Surrogate-model predictions

cubic TiN(100)/rhombohedral KErS2(10-11) stack / ML-predicted r2SCAN+rVV10 (remark: this method failed a lab check: work of separation) / work of separation: 0.51 J/m^2
F-43m InAs(110) on Pnma GeS(100) / ML-predicted r2SCAN+rVV10 / work of separation: 0.34 J/m^2
monoclinic Nb6C5(11-1)/orthorhombic AlInN2(100) [wurtzite (11-20)] stack / ML-predicted r2SCAN+rVV10 (remark: this method failed a lab check: work of separation) / work of separation: 2.51 J/m^2
Fm-3m SrCl2(110) on Fm-3m AgBr(100) / ML-predicted r2SCAN+rVV10 / work of separation: 0.45 J/m^2
hexagonal WC(11-20)/SiO2(101) [I-42d] stack / ML-predicted r2SCAN+rVV10 (remark: this method failed a lab check: work of separation) / work of separation: 2.57 J/m^2
Pm-3m TiRe(111) on F-43m BN(111)B / ML-predicted r2SCAN+rVV10 (remark: this method failed a lab check: work of separation) / work of separation: 4.39 J/m^2
monoclinic V2O5(001)/cubic BeS(111)B stack / ML-predicted r2SCAN+rVV10 / work of separation: 0.89 J/m^2
I4/mcm Zr2Si(101) on Pnma YF3(010) / ML-predicted r2SCAN+rVV10 (remark: this method failed a lab check: work of separation) / work of separation: 0.91 J/m^2
4H SiC(11-20)/scheelite CaWO4(001) stack / ML-predicted r2SCAN+rVV10 / work of separation: 2.22 J/m^2
P63/mmc Ti2AlN(0001) on Cmcm BaZnOS(011) / ML-predicted r2SCAN+rVV10 (remark: this method failed a lab check: work of separation) / work of separation: 1.71 J/m^2
Pm-3m TbHg(111) on 6H SiC(0001)A / ML-predicted r2SCAN+rVV10 (remark: this method failed a lab check: work of separation) / work of separation: 3.62 J/m^2
tetragonal HfH2(112)/hexagonal Ru(0001) stack / ML-predicted r2SCAN+rVV10 / work of separation: 3.6 J/m^2
Fm-3m Li3Sb(111) on I4/m Ga2Te5(100) / ML-predicted r2SCAN+rVV10 / work of separation: 0.54 J/m^2
tetragonal CoPt(001)/TaN(10-11) [P-62m] stack / ML-predicted r2SCAN+rVV10 / work of separation: 3.9 J/m^2
hexagonal SrPd5(0001)/cubic KMgF3(100) stack / ML-predicted r2SCAN+rVV10 (remark: this method failed a lab check: work of separation) / work of separation: 0.65 J/m^2
TiC(110)/Ta(110) interface / ML-predicted r2SCAN+rVV10 (remark: this method has passed no lab check, and failed one on pairs that react) / work of separation: 5.25 J/m^2
C15 YRh2(111)/hexagonal MoS2(0001) stack / ML-predicted r2SCAN+rVV10 (remark: this method failed a lab check: work of separation) / work of separation: 1.88 J/m^2
tetragonal Ti5Si4(001)/tetragonal Hf2Si(001) stack / ML-predicted r2SCAN+rVV10 / work of separation: 4.02 J/m^2
Pm-3m ThRh3(100) on R3m GeTe(11-20) / ML-predicted r2SCAN+rVV10 (remark: this method failed a lab check: work of separation) / work of separation: 3.61 J/m^2
cubic V3Si(110)/tetragonal BaS3(001) stack / ML-predicted r2SCAN+rVV10 (remark: this method failed a lab check: work of separation) / work of separation: 3.71 J/m^2
Pm-3m TmAu(110) on Pn-3m Cu2O(110) / ML-predicted r2SCAN+rVV10 (remark: this method failed a lab check: work of separation) / work of separation: 3.02 J/m^2
I4/mcm Hf2Ge(211) on Pnma NiGe(101) / ML-predicted r2SCAN+rVV10 / work of separation: 3.51 J/m^2
cubic PbSe(100)/rhombohedral GaF3(11-20) stack / ML-predicted r2SCAN+rVV10 / work of separation: 0.51 J/m^2
tetragonal SnO2(100)/cubic CaSe(100) stack / ML-predicted r2SCAN+rVV10 / work of separation: 0.55 J/m^2
hexagonal AlB2(10-11)/hexagonal AuSn(10-10) stack / ML-predicted r2SCAN+rVV10 / work of separation: 1.34 J/m^2
MAX-phase Ti2AlN(0001)/tetragonal YB4(100) stack / ML-predicted r2SCAN+rVV10 / work of separation: 2.99 J/m^2
tetragonal Co2B(110)/cubic SiC2N4(100) stack / ML-predicted r2SCAN+rVV10 (remark: this method failed a lab check: work of separation) / work of separation: 1.17 J/m^2
hexagonal Hf3Al3C5(0001)/hexagonal Ti(10-10) stack / ML-predicted r2SCAN+rVV10 / work of separation: 3.53 J/m^2
CrB-type NiB(010)/rhombohedral RbNdSe2(10-11) stack / ML-predicted r2SCAN+rVV10 (remark: this method failed a lab check: work of separation) / work of separation: 0.61 J/m^2
monoclinic Nb2O5(100)/trigonal SrZn2As2(0001) stack / ML-predicted r2SCAN+rVV10 / work of separation: 0.65 J/m^2
perovskite CaSnO3(010)/cubic CdF2(110) stack / ML-predicted r2SCAN+rVV10 / work of separation: 1.56 J/m^2
orthorhombic LaAsTe(001)/rhombohedral KHoS2(10-14) stack / ML-predicted r2SCAN+rVV10 / work of separation: 0.82 J/m^2